formula  symmetry  system  method  remark  result
In2PdY  Cmcm, #63  (001) surface  ML-DFT-r2SCAN  -  specific surface energy 1.17 J/m^2
N61Si39 glass (mass density 2.652 g cm⁻³)  -  -  ML-DFT-r2SCAN  a learned potential made the glass  static dielectric constant 7.24
Ca2Cl2CuH16N8Zn8  P-1, #2  -  ML-r²SCAN+rVV10  -  hole effective mass 6.2 m_e
Dy2O9Sn3  P-1, #2  -  ML-r²SCAN0  -  high-frequency dielectric constant 3.69